Estimated by a model fitted to DFT

| Compound | Symmetry | System | Method | Remark | Result |
|---|---|---|---|---|---|
| θ-aluminium oxide | C2/m, #12 | Na_Al-Mn_i associate | ML-predicted hybrid DFT (HSE06) | - | binding energy Eb (energy cost of separating the pair) for Na_Al^- + Mn_i^2+ → (Na_Al-Mn_i)^+ 3.06 eV |
| monoclinic hafnium dioxide | - | diffusion of the Ni_Hf-v_Hf complex, 2+ charge state | ML-DFT (r2SCAN) | - | migration barrier 2.96 eV |
| wurtzite gallium(III) nitride | - | C_N-F_N associate | surrogate hybrid DFT (HSE06) | shallow levels aren't counted | trap level Et − Ev (+/−) 3.03 eV |
| IGZO (InGaZnO4) | P2/m, #10 | P_Ga-Fe_i associate, chemically ordered alloy | ML-estimated hybrid DFT (HSE06) | shallow levels aren't counted | trap level Et − Ev (4+/3+) 1.1 eV |
| monoclinic zirconium oxide | - | Ge_Zr-Ni_Zr associate | surrogate hybrid DFT (HSE06) | - | binding energy Eb (energy cost of separating the pair) for Fermi level at the host's own trapped hole's level 0.07 eV |
| alpha-quartz silicon dioxide | P3221, #154 | C_Si-Re_Si associate | estimated hybrid DFT (HSE06) | shallow levels aren't counted | trap level Et − Ev (2+/+) 1.74 eV |
| zircon-type hafnium orthosilicate | - | Ta_Hf-H_i associate | ML-estimated hybrid DFT (HSE06) | - | binding energy Eb (energy cost of separating the pair) for neutral pair from neutral constituents 2.71 eV |
| HfZrO4 | Pc | Ga on Zr's site next to Ge on Zr's site, an ordered alloy | ML-predicted hybrid DFT (HSE06) | shallow levels aren't counted | trap depth Ec − Et (−/3−) 1.28 eV |
| silicon-I | - | Mg_Si-Fe_i associate | ML-estimated hybrid DFT (HSE06) | - | binding energy Eb (energy cost of separating the pair) for neutral pair from neutral constituents 1.76 eV |
| beta-Ga2O3 | C2/m | Se on O's site next to interstitial N | ML-estimated hybrid DFT (HSE06) | shallow levels aren't counted | trap level Et − Ev (0/−) 2.77 eV |
| 3C-silicon carbide | - | Bi_C-S_C associate | ML-estimated hybrid DFT (HSE06) | - | binding energy Eb (energy cost of separating the pair) for Bi_C^0 + S_C^2+ + e⁻ → (Bi_C-S_C)^+ 0.15 eV |
| w-aluminum nitride | - | In_Al-Cl_i associate | ML-hybrid DFT (HSE06) | shallow levels aren't counted | trap level Et − Ev (+/0) 3.08 eV |